crystalline Ti3AlN4/amorphous ZrO2 interface, with 4.5 interfacial O atoms per nm²; ML-r2SCAN meta-GGA (remark: a learned potential made the glass); ideal work of separation with unrelaxed surfaces 5.34 J/m²
crystalline Hf3TiC4/amorphous HfO2 interface; ML-r2SCAN meta-GGA (remark: a learned potential made the glass); ideal work of separation with unrelaxed surfaces 1.95 J/m²
Ba3Fe/amorphous HfO2 interface, with 2 interfacial O atoms per nm²; ML-r2SCAN meta-GGA (remark: a learned potential made the glass); ideal work of separation with unrelaxed surfaces 2.56 J/m²
In3La on amorphous SiO2; ML-r2SCAN meta-GGA (remark: a learned potential made the glass); ideal work of separation with unrelaxed surfaces 0.96 J/m²
Au3Ni/amorphous HfSiO4 interface, with 7 interfacial O atoms per nm²; ML-r2SCAN meta-GGA (remark: a learned potential made the glass); ideal work of separation with unrelaxed surfaces 1.64 J/m²
Re3Fe/amorphous HfO2 interface; ML-r2SCAN meta-GGA (remark: a learned potential made the glass); ideal work of separation with unrelaxed surfaces 2.75 J/m²
CdV on amorphous ZrO2 with 2 O/nm² between them; ML-r2SCAN meta-GGA (remark: a learned potential made the glass); ideal work of separation with unrelaxed surfaces 2.17 J/m²
Nb3Ta/amorphous SiO2 interface; ML-r2SCAN meta-GGA (remark: a learned potential made the glass); ideal work of separation with unrelaxed surfaces 2.42 J/m²
Mn3Ir/amorphous Al2O3 interface, with 7 interfacial O atoms per nm²; ML-r2SCAN meta-GGA (remark: a learned potential made the glass); ideal work of separation with unrelaxed surfaces 1.99 J/m²
crystalline MoSi/amorphous SiO2 interface; ML-r2SCAN meta-GGA (remark: a learned potential made the glass); ideal work of separation with unrelaxed surfaces 0.62 J/m²
MoTa/amorphous ZrO2 interface, with 7 interfacial O atoms per nm²; ML-r2SCAN meta-GGA (remark: a learned potential made the glass); ideal work of separation with unrelaxed surfaces 3.00 J/m²
crystalline LaZr/amorphous HfO2 interface; ML-r2SCAN meta-GGA (remark: a learned potential made the glass); ideal work of separation with unrelaxed surfaces 3.34 J/m²
TiZr/amorphous ZrO2 interface; ML-r2SCAN meta-GGA (remark: a learned potential made the glass); ideal work of separation with unrelaxed surfaces 4.54 J/m²
largely disordered Lu3Pd/amorphous HfO2 interface, with 4.5 interfacial O atoms per nm²; ML-r2SCAN meta-GGA (remark: a learned potential made the glass); ideal work of separation with unrelaxed surfaces 4.40 J/m²
largely disordered IrSr/amorphous SiO2 interface; ML-r2SCAN meta-GGA (remark: a learned potential made the glass); ideal work of separation with unrelaxed surfaces 2.81 J/m²
Cr3Zr/amorphous HfO2 interface; ML-r2SCAN meta-GGA (remark: a learned potential made the glass); ideal work of separation with unrelaxed surfaces 3.32 J/m²
VIr/amorphous SiO2 interface; ML-r2SCAN meta-GGA (remark: a learned potential made the glass); ideal work of separation with unrelaxed surfaces 1.60 J/m²
Pd3Ti/amorphous HfSiO4 interface, with 2 interfacial O atoms per nm²; ML-r2SCAN meta-GGA (remark: a learned potential made the glass); ideal work of separation with unrelaxed surfaces 1.79 J/m²
RePt/amorphous HfO2 interface; ML-r2SCAN meta-GGA (remark: a learned potential made the glass); ideal work of separation with unrelaxed surfaces 1.94 J/m²
crystalline Zr on amorphous HfSiO4; ML-r2SCAN meta-GGA (remark: a learned potential made the glass); ideal work of separation with unrelaxed surfaces 3.08 J/m²
PtW/amorphous HfO2 interface; ML-r2SCAN meta-GGA (remark: a learned potential made the glass); ideal work of separation with unrelaxed surfaces 2.36 J/m²
Pt3V/amorphous Al2O3 interface; ML-r2SCAN meta-GGA (remark: a learned potential made the glass); ideal work of separation with unrelaxed surfaces 1.60 J/m²
crystalline W3Ag on amorphous Al2O3 with 4.5 O/nm² between them; ML-r2SCAN meta-GGA (remark: a learned potential made the glass); ideal work of separation with unrelaxed surfaces 2.05 J/m²
Ir3Cu on amorphous ZrO2; ML-r2SCAN meta-GGA (remark: a learned potential made the glass); ideal work of separation with unrelaxed surfaces 1.86 J/m²